These calculated values have been blurred a little, so none is exact

approximate HSE06 gives the nearest-neighbour configuration of F substituting for O and a single C atom replacing O in monoclinic HfO2 (P21/c) a binding energy (positive if they attract) (between neutral defects) of 3.06 eV. approximate HSE06 predicts that Sn substituting for In next to one Hf atom in place of a host In atom in bixbyite In2O3 (Ia-3) has a neutral-state association energy of -0.23 eV. approximate HSE06 predicts that a vacancy on the Si site next to an O interstitial in silicon has a defect-pair binding energy for v_Si(-1) + O_i(0) → v_Si–O_i(-1) of 1.99 eV. approximate r2SCAN predicts that the -1 state of H on interstitial sites in SiC (F-43m) (3C) (remark: The final single points moved r2SCAN's barrier by -0.21 eV, so it depends on the k-points, or on which electronic state a run finds; At the lowest form or the saddle a carrier is only weakly bound, and spreads over much of the supercell) has an activation energy for migration (in all three dimensions) of 1.23 eV. approximate HSE06 predicts that the Ca_Ga-V_Ga pair in wurtzite GaN (remark: Ca_Ga–v_Ga(+2) can rearrange into a lower defect; the host may rearrange around Ca_Ga–v_Ga(+2); Ca_Ga–v_Ga(+1) can rearrange into a lower defect; the host may rearrange around Ca_Ga–v_Ga(+1); Ca_Ga–v_Ga can rearrange into a lower defect) has a ε(+2/+1) − E_V of 0.51 eV. approximate HSE06 gives the Al-on-C substitution in the first coordination shell of the As_C substitutional defect in diamond a +2/+1 thermodynamic level below the CBM of 4.59 eV. approximate r2SCAN gives migration of interstitial C in ZnO (P63mc) (wurtzite, charge +4) a migration barrier (within the (0 0 1) plane) of 1.21 eV. approximate HSE06 gives substitutional Zr on the Al sublattice beside Zr on the Al site in wurtzite AlN a binding energy of the complex formed via Zr_Al(-1) + Zr_Al(-1) → Zr_Al–Zr_Al(-2) of 0.75 eV. approximate HSE06 gives interstitial H in orthorhombic Si2N2O a +1/-1 charge-state transition energy above the VBM of 4.25 eV. approximate r2SCAN predicts that Ge interstitial, q = +2 in BN (P63/mmc) (hexagonal) has an energy barrier for diffusion (excluding formation) (within the (0 0 1) plane) of 0.28 eV. approximate HSE06 predicts that C on O's site next to N on O's site in monoclinic ZrO2 (remark: C_O–N_O(+7) may not be converged; C_O(+6) may not be converged; a level of C_O–N_O may be missing) has a complex binding energy for total charge +7 of 0.38 eV. approximate HSE06 gives the -1 state of Br atom at an interstitial site in WS2 (P63/mmc) (bulk 2H) (remark: r2SCAN's barrier changed by -0.40 eV from the smaller supercell to the larger, so it may not be converged in the cell's size) a migration barrier (within the (0 0 1) plane) of 1.81 eV. approximate HSE06 gives Zn at a site normally held by Ga directly beside Ga substituting for Sb in zinc-blende GaSb (remark: Ga_Sb(-1) may not be converged) a reaction energy gain for Ga_Sb(-1) + Zn_Ga(-1) → Ga_Sb–Zn_Ga(-2) of -0.16 eV. approximate HSE06 predicts that F on O's site next to interstitial H in theta-Al2O3 (C2/m) has a pair binding energy (F_O(+1) + H_i(+1) → F_O–H_i(+2)) of -0.25 eV. approximate HSE06 gives In at a site normally held by Ga and Te at a site normally held by As on neighbouring sites in zinc-blende GaAs a binding energy (positive if they attract) (In_Ga(0) + Te_As(+1) → In_Ga–Te_As(+1)) of -0.32 eV. approximate HSE06 predicts that the Cr interstitial, q = +1 in zinc-blende ZnTe (unpaired electrons: 5) has a long-range migration barrier (in all three dimensions) of 0.04 eV. approximate r2SCAN predicts that diffusing Br interstitials carrying total charge +1 in rutile GeO2 has a long-range migration barrier (along [0 0 1]) of 0.68 eV. approximate HSE06 predicts that a complex of S in place of one O atom and an extra, interstitial O atom in β-Ga2O3 (remark: S_O–O_i(+2) has rearranged away from the named sites) has a binding energy (positive if they attract) (S_O(+2) + O_i(0) → S_O–O_i(+2)) of 2.34 eV. approximate HSE06 gives H migration by the interstitial mechanism in SnO (P4/nmm) (tetragonal, charge +1) an energy barrier for diffusion (excluding formation) (within the (0 0 1) plane) of 0.56 eV. approximate HSE06 predicts that N on O's site next to Ti on Mg's site in rock-salt MgO has a binding energy with pair and constituents neutral of 4.37 eV. approximate HSE06 predicts that the C_N-C_Si pair in β-Si3N4 has a binding energy associated with C_N(+1) + C_Si(0) → C_N–C_Si(+1) of 0.74 eV. approximate HSE06 gives the N_O-V_Zn complex in InGaZnO4 (P2/m) (an ordered alloy) (remark: N_O–v_Zn can rearrange into a lower defect) a reaction energy gain for N_O(0) + v_Zn(-2) → N_O–v_Zn(-2) of 0.2 eV. approximate HSE06 gives Ge substituting for Si in the first coordination shell of B at a site normally held by Si in quartz (SiO2) (P3221) a binding energy (positive if they attract) (Fermi level at the valence band's top) of 0.13 eV. approximate HSE06 predicts that the +3 state of In on interstitial sites in hafnon, HfSiO4 has a hopping barrier for long-range diffusion (along [0 0 1]) of 0.3 eV.